Surrogate-model predictions

Crystal, Theory, Remark, Ideal work of separation [J/m²]
P6_3mc AlN(11-20) on top of I4/mmm KAgO(101), estimated r2SCAN+rVV10, -, 1.06
I4/mcm Ta2B(001) on top of P-3m1 BaMg2Sb2(0001), estimated r2SCAN+rVV10, this method failed a lab check: work of separation, 1.74
Pnma TiSi(110) on top of P6_3/mmc Ti2GaN(0001), estimated r2SCAN+rVV10, -, 3.94
TiN(001) coating on 4H-type SiC(11−20), estimated r2SCAN+rVV10, this method failed its lab check, 2.15
Pm-3m Ni3Si(110) on top of I-43d Sc4C3(110), estimated r2SCAN+rVV10, this method failed a lab check: work of separation, 3.89
Fd-3m TiW(110) [bcc (110)] on top of P6/mmm YbSi2(10-11), estimated r2SCAN+rVV10, -, 3.13
Imm2 Cu2GeTe3(121) on top of P2_12_12 Pd7Se4(010), estimated r2SCAN+rVV10, -, 1.57
R-3c GaF3(01-12) on top of Fd-3m C(100), estimated r2SCAN+rVV10, -, 0.65
Pnnm Ti2Se(100) on top of P4/nmm InBi(001), estimated r2SCAN+rVV10, -, 1.82
P-6m2 WN(10-12) on top of P2_1/c Co2Al9(011), estimated r2SCAN+rVV10, -, 4.45
P6_3/mmc Co(10-10) on top of I4/mmm In(001), estimated r2SCAN+rVV10, -, 2.33
P4/nmm BaHBr(001) on top of Pmn2_1 AgCu2PS4(110), estimated r2SCAN+rVV10, -, 0.22
Nb(110) coating on LiGaO2(100), estimated r2SCAN+rVV10, this method failed a lab check: a work of adhesion's change between two substrates, 2.43
Pm-3m HoHg(100) on top of P6_3/mmc Ru(10-11), estimated r2SCAN+rVV10, -, 4.02
Fd-3m NdPt2(110) on Pm-3m LaMg(110), estimated r2SCAN+rVV10, -, 2.77
P-62m TaN(10-10) on top of Cm ScAl3N4(010) [wurtzite (11-20)], estimated r2SCAN+rVV10, this method failed a lab check: work of separation, 2.73
P-6m2 MoP(10-11) on top of P6_3/mmc AuSn(10-10), estimated r2SCAN+rVV10, -, 2.07
I4/mmm TiAl3(001) on Fm-3m YH2(110), estimated r2SCAN+rVV10, -, 1.83
Pnma GeSe(100) on Cmcm CaSO4(100), estimated r2SCAN+rVV10, -, 0.25
Fm-3m NdTe(100) on top of P6_3/mmc Mg(10-10), estimated r2SCAN+rVV10, -, 0.91
Pm-3m NdHg(111) on top of Fm-3m LaSb(100), estimated r2SCAN+rVV10, -, 1.28
Pm-3m Fe4N(111) on top of Pnma BaI2(001), estimated r2SCAN+rVV10, this method failed a lab check: work of separation, 0.82
Pa-3 CuS2(100) on top of F-43m CuI(100), estimated r2SCAN+rVV10, this method failed a lab check: work of separation, 0.59
P6/mmm YSi2(10-11) on Fm-3m Pb(111), estimated r2SCAN+rVV10, -, 1.01